Q: What does ML-r2SCAN give for BaCa<sub>2</sub>(BO<sub>3</sub>)<sub>2</sub> (Fddd)?
A: The hole effective mass along [001] is 4.5 m_0.

Task: estimate the ML-r2SCAN result for hexagonal perovskite Ba<sub>3</sub>MgSb<sub>2</sub>O<sub>9</sub>.
Answer: hole effective mass along [001] 2.94 m_0

Q: What does ML-r²SCAN+rVV10 give for NH<sub>4</sub>TlGe<sub>2</sub>Cl<sub>6</sub> (Cm)?
A: The hole effective mass along [001] is 1.36 m_0.

Task: estimate the ML-r2SCAN result for Ba<sub>2</sub>(NO<sub>3</sub>)(OH)<sub>3</sub> (P-62m).
Answer: hole effective mass along [001] 2.02 m_0

Q: What does ML-r2SCAN give for TlCrRuO<sub>6</sub> (P312)?
A: The hole effective mass along [001] is 2.76 m_0.

Q: What does ML-r²SCAN+rVV10 give for C<sub>8</sub>H<sub>7</sub>EuO<sub>9</sub>S (P-1)?
A: The hole effective mass along [001] is 4.9 m_0.

Task: estimate the ML-r²SCAN+rVV10 result for CsK2Au3Bi2 (R-3m).
Answer: hole effective mass along [001] 0.271 m_0

Task: estimate the ML-r2SCAN result for AgZn<sub>3</sub>Hf<sub>3</sub>F<sub>20</sub> (P6<sub>3</sub>/m).
Answer: hole effective mass along [001] 2.19 m_0

Task: estimate the ML-r2SCAN result for Ba<sub>3</sub>Fe<sub>2</sub>Cu<sub>9</sub>O<sub>12</sub> (P2<sub>1</sub>).
Answer: hole effective mass along [001] 8.1 m_0

Q: What does ML-r²SCAN+rVV10 give for Cs<sub>4</sub>AgI<sub>5</sub> (I4)?
A: The hole effective mass along [001] is 5.2 m_0.

Task: estimate the ML-r2SCAN result for Ca<sub>14</sub>Y<sub>7</sub>Pa<sub>7</sub>Rh<sub>2</sub>O<sub>45</sub> (P-1).
Answer: hole effective mass along [001] 8.6 m_0

Q: What does ML-r²SCAN+U give for Ba<sub>3</sub>YTi<sub>2</sub>O<sub>8</sub> (P-1)?
A: The hole effective mass along [001] is 4.7 m_0.

Task: estimate the ML-r2SCAN result for HfH<sub>2</sub>TeO<sub>6</sub> (P4/n).
Answer: hole effective mass along [001] 4.0 m_0

Task: estimate the ML-r2SCAN result for CaP<sub>2</sub>N<sub>4</sub> (Cmm2).
Answer: hole effective mass along [001] 1.27 m_0

Task: estimate the ML-r2SCAN result for ZrTi<sub>2</sub>SnO<sub>8</sub> (P2<sub>1</sub>).
Answer: hole effective mass along [001] 3.1 m_0

Q: What does ML-r2SCAN give for Rb5Tl5P2O10 (P21)?
A: The hole effective mass along [001] is 1.98 m_0.

Q: What does ML-r²SCAN+rVV10 give for CaMg<sub>2</sub>Se<sub>3</sub> (Immm)?
A: The hole effective mass along [001] is 0.63 m_0.

Q: What does ML-r2SCAN give for Rb<sub>4</sub>IrO<sub>4</sub> (I4/m)?
A: The hole effective mass along [001] is 19.0 m_0.

Task: estimate the ML-r2SCAN result for Rb2TeSF4 (Cmcm).
Answer: hole effective mass along [001] 7.3 m_0

Q: What does ML-r²SCAN+U give for HoNi(SO4)(OH)3 (Pnma, No. 62)?
A: The hole effective mass along [001] is 12.0 m_0.

Task: estimate the ML-r2SCAN result for Rb<sub>4</sub>Mg<sub>2</sub>BiSn (Amm2).
Answer: hole effective mass along [001] 5.1 m_0

Q: What does ML-r2SCAN give for Eu<sub>2</sub>Si<sub>5</sub>Ge<sub>2</sub>MoO<sub>12</sub> (I-4)?
A: The hole effective mass along [001] is 25.6 m_0.

Q: What does ML-r2SCAN give for Sc<sub>2</sub>GeSe<sub>4</sub> (Cmcm)?
A: The hole effective mass along [001] is 0.62 m_0.

Task: estimate the ML-r²SCAN+U result for Na<sub>2</sub>LiUF<sub>6</sub> (P-31m).
Answer: hole effective mass along [001] 43 m_0

Task: estimate the ML-r²SCAN+rVV10 result for Rb<sub>2</sub>SbHCl<sub>6</sub> (I4/mmm).
Answer: hole effective mass along [001] 1.10 m_0

Q: What does ML-r2SCAN give for CuInZnTeS<sub>2</sub> (Cmcm)?
A: The hole effective mass along [001] is 1.47 m_0.

Task: estimate the ML-r²SCAN+rVV10 result for Cs3UPu3S8 (R-3m).
Answer: hole effective mass along [001] 19.7 m_0

Q: What does ML-r²SCAN+rVV10 give for barium arsenide (Ba<sub>3</sub>As<sub>2</sub>) (Pnma)?
A: The hole effective mass along [001] is 1.56 m_0.

Q: What does ML-r²SCAN+U give for Li2CdSrF6 (R3)?
A: The hole effective mass along [001] is 10.4 m_0.

Q: What does ML-r2SCAN give for Nd<sub>6</sub>MgCdInGaS<sub>14</sub> (C2)?
A: The hole effective mass along [001] is 1.69 m_0.

Task: estimate the ML-r²SCAN+U result for LiAl2O4 (Imma).
Answer: hole effective mass along [001] 3.3 m_0

Task: estimate the ML-r2SCAN result for Rb<sub>2</sub>Al<sub>2</sub>Ti<sub>3</sub>O<sub>10</sub> (Fdd2).
Answer: hole effective mass along [001] 6.5 m_0